A fitted model's guesses for possibly hypothetical materials

| compound | space group | case | functional | result |
|---|---|---|---|---|
| SmPdB3C | I-42m | - | ML-r²SCAN | density ρ 7.16 g/cm3 |
| LaMnSi | P4/nmm, tetragonal | - | ML-r²SCAN | F_vib(1000 K) -388 meV atom⁻¹ |
| Fe5Hf4Pd4 | I4/m, tetragonal | - | ML-r²SCAN | optical reflectivity R at 633 nm 55.6 % |
| F19La3Sr5 | I4cm, tetragonal | - | ML-r²SCAN + spin-orbit coupling | r2SCAN-calculated gap including spin-orbit effects 6.97 eV |
| FIn2Ir | P-6m2, hexagonal | - | ML-r²SCAN | C13 59 GPa |
| GeLa5Se5 | C2/m, monoclinic | - | ML-r²SCAN+rVV10 | Debye temperature (ΘD) 250 K |
| Fr2HfLi2Se4 | C222, orthorhombic | - | ML-r²SCAN + spin-orbit coupling | spin-splitting strength α in the conduction band 0.1030 eV Å |
| AuCaIr | Pnma, orthorhombic | neutral v_Au center, Au-rich conditions | ML-r²SCAN | unrelaxed defect formation energy 1.66 eV |